Estimated by a model fitted to DFT

According to ML-r²SCAN+rVV10, a film of Cr(100) on Pt2Ge(10-11) has an ideal work of separation of 4.01 J m⁻². At the ML-r²SCAN+rVV10 level, a film of PbF2(110) on LaInO3(001) shows an ideal work of separation of 1.09 J m⁻². According to ML-r²SCAN+rVV10, the Y-terminated YB2(0001)/Rh(001) interface (remark: this method has passed no lab check, and failed one on pairs that react) has an ideal work of separation of 4.73 J m⁻². At the ML-r²SCAN+rVV10 level, a film of NaCl(100) on SnF4(001) shows an ideal work of separation of 0.26 J m⁻². According to ML-r²SCAN+rVV10, the CaMoO4(001)/La(111) interface (remark: this method failed a lab check: a work of adhesion's change between two substrates) has an ideal work of separation of 1.86 J m⁻². According to ML-r²SCAN+rVV10, P21212 Pd7Se4(010) on R-3m RbTmS2(0001) (remark: this method failed a lab check: work of separation) has an ideal work of separation of 0.44 J m⁻². At the ML-r²SCAN+rVV10 level, P42/mnm CrO2(110) on Cmcm TaB(010) shows an ideal work of separation of 3.82 J m⁻². According to ML-r²SCAN+rVV10, a film of hexagonal La(0001) on FeNi3(111) has an ideal work of separation of 3.42 J m⁻². At the ML-r²SCAN+rVV10 level, a film of Zn(0001) on Tl(10-10) shows an ideal work of separation of 0.88 J m⁻². At the ML-r²SCAN+rVV10 level, a film of YMg(100) on AgCu2PS4(010) (remark: this method failed a lab check: work of separation) shows an ideal work of separation of 4.1 J m⁻². At the ML-r²SCAN+rVV10 level, Im-3m Ta(100) on P4/nmm WO3(001) (remark: this method failed a lab check: work of separation) shows an ideal work of separation of 2.27 J m⁻². At the ML-r²SCAN+rVV10 level, a film of LiPd(0001) on Ca(111) shows an ideal work of separation of 2.8 J m⁻². At the ML-r²SCAN+rVV10 level, a film of YF3(010) on V2O5(001) shows an ideal work of separation of 0.16 J m⁻². At the ML-r²SCAN+rVV10 level, the VB(101)/Pb(001) interface (remark: this method has passed no lab check, and failed one on pairs that react) shows an ideal work of separation of 1.69 J m⁻². At the ML-r²SCAN+rVV10 level, a film of NbO(100) on NiAl(110) shows an ideal work of separation of 3.27 J m⁻². At the ML-r²SCAN+rVV10 level, a film of OsP2(001) on SrGeTeO6(0001) shows an ideal work of separation of 0.61 J m⁻². According to ML-r²SCAN+rVV10, a film of SiO2(101) [P4_12_12] on Si2N2O(010) has an ideal work of separation of 2.44 J m⁻². According to ML-r²SCAN+rVV10, a film of WP2(010) on trigonal SiO2(10-10) (remark: this method failed a lab check: work of separation) has an ideal work of separation of 1.66 J m⁻². At the ML-r²SCAN+rVV10 level, the Ni2Si(101)/AgMg(110) interface (remark: this method has passed no lab check, and failed one on pairs that react) shows an ideal work of separation of 2.58 J m⁻². According to ML-r²SCAN+rVV10, the MgGa2O4(001)/NiAl(110) interface (remark: this method failed a lab check: a work of adhesion's change between two substrates) has an ideal work of separation of 0.82 J m⁻². At the ML-r²SCAN+rVV10 level, the ZrO2-terminated BaZrO3(001)/Hf(0001) interface (remark: this method failed a lab check: a work of adhesion's change between two substrates) shows an ideal work of separation of 1.78 J m⁻². According to ML-r²SCAN+rVV10, a film of Li2S(111) on TlErS2(0001) has an ideal work of separation of 0.24 J m⁻². At the ML-r²SCAN+rVV10 level, a film of CuAu3(110) on Na(111) shows an ideal work of separation of 1.87 J m⁻². According to ML-r²SCAN+rVV10, a film of Li(100) on InOF(011) (remark: this method failed a lab check: work of separation) has an ideal work of separation of 2.68 J m⁻².